Crystal & Functional & Remark & Work of separation [J/m²] \\
\hline
Mo-terminated MoC(0001) (tungsten carbide type)–Co(0001) interface & ML-r²SCAN+rVV10 & this method failed a lab check & 4.88 \\
S-terminated Ti₂SC(0001) (211 MAX type)–Al₃Sc(111) interface & ML-r²SCAN+rVV10 & this method failed a lab check & 1.92 \\
ZrO₂(210) (polar orthorhombic hafnia structure)–Cu(111) interface & ML-r²SCAN+rVV10 & this method failed a lab check & 1.08 \\
CeO₂(111) (fluorite type)–CuPd(110) interface & ML-r²SCAN+rVV10 & this method failed a lab check & 1.42 \\
Al₂SiO₅(101) (andalusite type)–In(101) interface & ML-r²SCAN+rVV10 & this method failed a lab check & 0.45 \\
Ta(110) on TiAl-ended Ti3AlC(001) (antiperovskite structure) & ML-r²SCAN+rVV10 & this method failed a lab check & 3.58 \\
C(110) (diamond structure)–K(110) interface & ML-r²SCAN+rVV10 & this method failed a lab check & 1.47 \\
BAs(110) (zinc blende type)–Ni(111) interface & ML-r²SCAN+rVV10 & this method failed a lab check & 2.70 \\
LaInO₃(010) (orthorhombic perovskite type)–Au(001) interface & ML-r²SCAN+rVV10 & this method failed a lab check & 1.57 \\
C(001) (diamond structure)–Pb(111) interface & ML-r²SCAN+rVV10 & this method failed a lab check & 1.68 \\
YAlO₃(100) (orthorhombic perovskite type)–Ga(010) interface & ML-r²SCAN+rVV10 & this method failed a lab check & 1.06 \\
C-terminated MoC(0001) (tungsten carbide type)–Sb(0001) interface & ML-r²SCAN+rVV10 & this method failed a lab check & 1.80 \\
Ga₂O₃(100) (β-gallia structure)–Ag(001) interface & ML-r²SCAN+rVV10 & this method failed a lab check & 0.70 \\
Pd-terminated PdCoO₂(0001) (delafossite type)–Ni(001) interface & ML-r²SCAN+rVV10 & this method failed a lab check & 4.97 \\
Ta(110) on Mo2C(111) (ζ-Fe2N structure) & ML-r²SCAN+rVV10 & this method failed a lab check & 4.55 \\
HfGeO₄(001) (scheelite type)–CuZn(110) interface & ML-r²SCAN+rVV10 & this method failed a lab check & 0.70 \\
W₂C(111) (ζ-Fe2N type)–Ir(001) interface & ML-r²SCAN+rVV10 & this method failed a lab check & 4.91 \\
Cu3Au(111) on Sc2O3(110) (bixbyite structure) & ML-r²SCAN+rVV10 & this method failed a lab check & 1.02 \\
Ru(0001) on OsB2(110) (ruthenium diboride structure) & ML-r²SCAN+rVV10 & this method failed a lab check & 4.77 \\
In(101) on YF3(010) (β-YF3 structure) & ML-r²SCAN+rVV10 & this method failed a lab check & 0.27 \\
Sn(100) on ZnTiO3(10−14) (ilmenite structure) & ML-r²SCAN+rVV10 & this method failed a lab check & 0.54 \\
PbWO₄(101) (scheelite type)–Cu(001) interface & ML-r²SCAN+rVV10 & this method failed a lab check & 0.68 \\
B₂O₃(011̄1) (trigonal boria type)–Cu(001) interface & ML-r²SCAN+rVV10 & this method failed a lab check & 0.39 \\
SrO-terminated SrTiO₃(001) (cubic perovskite type)–CuAu(101) interface & ML-r²SCAN+rVV10 & this method failed a lab check & 0.82 \\
TiAl(101) on HfSiO4(101) (zircon structure) & ML-r²SCAN+rVV10 & this method failed a lab check & 1.59 \\
Nb₂O₅(111) (B-type pentoxide type)–Al(111) interface & ML-r²SCAN+rVV10 & this method failed a lab check & 1.11 \\
TaN-terminated TaN(101̄1) (tungsten carbide structure)–Pt(001) interface & ML-r²SCAN+rVV10 & this method failed a lab check & 4.42 \\
LaGaO₃(010) (orthorhombic perovskite type)–In(101) interface & ML-r²SCAN+rVV10 & this method failed a lab check & 1.67 \\
MoO₂(1̄01) (tugarinovite type)–In(101) interface & ML-r²SCAN+rVV10 & this method failed a lab check & 0.67 \\
Ta₃N₅(011) (pseudobrookite type)–Rh(111) interface & ML-r²SCAN+rVV10 & this method failed a lab check & 2.15 \\
TiSi₂(010) (C54 structure)–Co(0001) interface & ML-r²SCAN+rVV10 & this method failed a lab check & 3.81 \\
Ce(001) on Pb-ended PbTiO3(100) (tetragonal perovskite structure) & ML-r²SCAN+rVV10 & this method failed a lab check & 1.37 \\